# A fitted model's guesses for materials that may not exist

With ML-DFT (r2SCAN), we obtain for an YAu contact to H-terminated diamond (100) an interfacial energy γ of 1.15 J/m².

Calculations on KErAs4 (P4/nbm) with ML-hybrid DFT (HSE06) (remark: 4f levels left out) yield an estimated bandgap energy of 0.18 eV.

Calculations on a (10-1)-oriented surface of Ni4GeSi (P21/m) with ML-DFT (LDA) yield a surface energy γ of 1.95 J/m².

With ML-r2SCAN+rVV10 with HSE06 band edges, we obtain for monolayer Bi2Te3 on VTe2 (remark: this method failed a lab check) an electron injection barrier of -0.18 eV.

Calculations on a N substitutional on Se (N_Se) in BaB2Se4 (Cc) (at the defect's most favorable μ limit) with ML-r2SCAN+rVV10 with HSE06 band edges (remark: further charges may be stable) yield a defect formation energy E^f for a mid-gap Fermi level of 2.13 eV.

Calculations on RbCu2H3Se2O10 (R3m) with ML-hybrid DFT (HSE06) yield an estimated bandgap energy of 3.81 eV.

With ML-DFT (r2SCAN), we obtain for a (11-20)-oriented surface of Ba6SnTi5O18 (P3m1) an ionization potential of 6.14 eV.

With ML-DFT (r2SCAN), we obtain for the (100) surface of CaHfSiO5 (C2/c) a surface energy γ of 0.93 J/m².

With ML-r2SCAN+rVV10 with HSE06 band edges, we obtain for the trigonal SrMg2N2 (0001)/tetragonal Bi2O2Se (112) heterojunction an E_v(SrMg2N2) - E_v(Bi2O2Se) of 0.42 eV.

With ML-r2SCAN+rVV10, we obtain for a tetragonal RbAlF4 (001)/trigonal CaCd2Sb2 (0001) junction (remark: this method failed a lab check) a work of separation of 0.16 J/m².

Calculations on HoO1.29N0.14 on top of GaN with ML-r2SCAN with hybrid band edges (remark: a learned potential made the glass; this method failed a lab check; 4f levels left out) yield an E_c(Ho1O1.29N0.14) - E_c(GaN) of 1.22 eV.

Calculations on YIn on ZnSe(110) with ML-DFT (r2SCAN) yield an interfacial energy γ of -1.54 J/m².